A machine-learned model estimated all of the following values to approximate the stated functional; they are not calculations or measurements. Some random noise has been added.

For the interfacial work of separation (both surfaces relaxed, impurity retained by the one that binds it more strongly) of Ru(0001) on BaO-ended BaSnO3(001) (cubic perovskite structure) with B at an areal density of 7.9 nm^-2 trapped beneath the film (remark: not checked against measurements), estimated r2SCAN yields about 2.33 J/m².
What does estimated r2SCAN give for the film-substrate work of separation (including relaxation, with the impurity remaining on the surface where it is more stable) of the Cr(110)/CrB-type YSi(111) stack with Cl impurities at 4.8e14 cm⁻² between the layers (remark: not checked against measurements)? 1.1 J/m2.
The estimated r2SCAN result for the segregation energy (negative when the best interface site is more stable than a site inside the semiconductor) of the V4As3/Si(111) interface with substitutional B (remark: an idealized interface) is -0.90 eV.
With the estimated HSE06 functional, the neutral complex binding energy for the nearest-neighbour pair of Au on the Ce sublattice and one Au atom in place of a host Ce atom in CeO2 (Fm-3m) works out to 0.0 eV.
For an adsorbed Cr atom and one O atom adsorbed on the sheet on neighbouring sites in monolayer MoTe2 (remark: all defects neutral), estimated HSE06 gives the pair binding energy as 0.9 eV.
As for the first-neighbour pair formed by Al on the Ge sublattice and interstitial Ta in germanium, the binding energy (drop in energy from two distant neutral defects to one neutral pair) with estimated HSE06 comes out at 1.38 eV.
The relaxed work of adhesion obtained with estimated r2SCAN for an interface holding 4.1e14 atoms/cm² of C between In(101) and RuO2(110) (rutile structure) (remark: not checked against measurements) is 0.48 J/m².
Here the binding energy (neutral pair relative to its separate neutral parts, positive if bound) for the centre in SrTiO3 (I4/mcm) resulting from the capture of Pt at an interstitial site by a vacancy left by a missing Sr atom is given by estimated HSE06 as about 4.45 eV.
Entry for one Bi atom in place of a host N atom and one Bi atom in place of a host N atom on neighbouring sites in cubic BN: estimated HSE06 pair stabilization energy (energy saved by combining two neutral defects into a neutral complex) = 0.91 eV.
According to estimated r2SCAN, the minimum segregation energy (interface minus semiconductor interior, at the most favourable site) for the vanadium interstitial at the interface of Rh2Ge on Si(001) (remark: an idealized interface) equals -2.6 eV.
If you need the interstitial binding energy (relative to the existing neutral cluster and a distant neutral interstitial, positive if bound) for one vanadium atom in an interstitial position trapped by a complex of one vacancy and four Mg on adjoining lattice sites in Ge (Fd-3m), estimated HSE06 gives about 2.5 eV.
The short answer is that the estimated HSE06 trapping energy (energy released when the neutral cluster binds one more neutral interstitial) for a vacancy decorated with one Bi on adjacent substitutional sites in Ge with an extra Mo atom between lattice sites attached is 2.0 eV.
Estimated HSE06 puts the pair binding energy (neutral charge states, negative if unbound) for La on the Ge sublattice and a single Cd atom replacing Si in adjacent positions in the SiGe, ordered as zinc blende (the real alloy is random) lattice at 1.5 eV.
As for the nearest-neighbour pair of Be occupying one Si site and Mn at a site normally held by Ge in SiGe, the binding energy (drop in energy from two distant neutral defects to one neutral pair) with estimated HSE06 comes out at 0.5 eV.
Next is the nearest-neighbour pair of one W atom in an interstitial position and the Co_i defect in SnO2, where estimated HSE06 puts the complex binding energy (sum of the two neutral formation energies minus that of the neutral pair) at about -0.5 eV.
For one Cl atom in an interstitial position at the boundary between Si(111) and a film of Li (remark: an idealized interface), we find the estimated r2SCAN interface segregation energy to be about -6.5 eV.
The estimated HSE06 functional places the defect-pair binding energy for a single Li atom replacing Ge as a nearest neighbour of one Ta atom in an interstitial position in SiGe (remark: all defects neutral) at 2.2 eV.
Question: For bulk 2H-WS2 containing an interstitial Zn atom and the Se-on-S substitution as nearest neighbours, what is the defect binding energy (pair and separate parts all uncharged, positive means bound) in estimated HSE06? Answer: 0.6 eV.
